Estimates, from a fitted model

GeGa2Te4 is known to have a room-temperature ML-estimated work function of 4.61 eV.
InH4N2O8 is known to have a room-temperature ML-estimated coefficient of thermal expansion of 24.4 10⁻⁶/K.
TaAg3Se2 is known to have a room-temperature ML-estimated formation enthalpy per atom of -0.24 eV/atom.
AgGa7GeSe13 is known to have a room-temperature ML-estimated band gap of 2.4 eV.
Sb2Te2.85Se0.15 is known to have a room-temperature ML-estimated optical dielectric constant of 52.
Au13Cu (space group #12) is known to have a room-temperature ML-estimated formation enthalpy per atom of 0.03 eV/atom.
Fe2BaKF9 (#14) is known to have a room-temperature ML-estimated mean atomic volume of 14.72 Å³.
In0.05Ga0.95Sb0.827As0.173 is known to have a room-temperature ML-estimated band gap of 0.77 eV.
Cu3O4 is known to have a room-temperature ML-estimated static dielectric constant of 15.
Tl2S3 (dithallium trisulfide) is known to have a room-temperature ML-estimated Young's modulus of 26 gigapascals.
Cs2BBr5 is known to have a room-temperature ML-estimated electron affinity E_A of 1.8 electronvolts.
Ce3Cu4Ge4 is known to have a room-temperature ML-estimated Debye temperature of 320 kelvins.